Machine-learning estimates for known or invented materials (not simulated directly).

Ag10Hg2Se7 [Fmm2] by ML-HSEsol -> ΔHf -0.15 eV per atom
AsGdO3 [C2/c], (111) slab, from the bulk band edges by ML-HSE06 -> VBM depth below vacuum 6.50 eV
PtTeZnZr [F-43m] by ML-r2SCAN -> modulus of rigidity (G) 14.9 GPa
Fe9Co16Ni8 [P2/c], (010) surface by ML-RPBE -> RPBE adsorption energy of H -0.47 eV
CsAcSnS3 [P21/m] by ML-r2SCAN+rVV10 -> hole effective mass mp* 1.35 m_0
GeMg10S21Sn14Te [R-3m], Al substitutional on Mg by ML-r2SCAN+rVV10 with HSE06 band edges (remark: further charges may be stable) -> (+/0) charge transition level above the VBM 0.73 eV
crystalline Hf3Lu on amorphous ZrO2 by ML-r2SCAN (remark: a learned potential made the glass) -> rigid work of separation 4.84 J/m^2
InLi3Te4 [P-4m2], neutral In-site vacancy, In-rich by ML-r2SCAN -> formation enthalpy 2.93 eV
Hf(0001) coating on SrMoO4(001) (scheelite type) by ML-r2SCAN+rVV10 with HSE06 band edges -> Ec − EF at the interface 0.65 eV
Mg4S5Se6 [P-1] by ML-r2SCAN -> ΔHf -0.79 eV per atom
Bi17Te6Y2 [Cm] by ML-r2SCAN+rVV10 -> estimated energy gap 0.00 eV
F6NaScV [P-31c] by ML-r2SCAN+U -> estimated energy gap 2.74 eV
Co2F5O [P1] by ML-r2SCAN, quasi-harmonic to first order -> average linear CTE at room temperature (r2SCAN) 21.1 ppm/K
LaNi3 on AlN(000-1) by ML-r2SCAN -> interfacial energy σ 1.36 J/m^2
Cu7Li [Fm-3m], (111) slab by ML-RPBE -> RPBE adsorption energy of H -0.22 eV
6H-SiC(000-1)/VNi2Ga interface by ML-r2SCAN with HSE06 band edges (remark: this method failed a lab check) -> Ec − EF at the interface 1.06 eV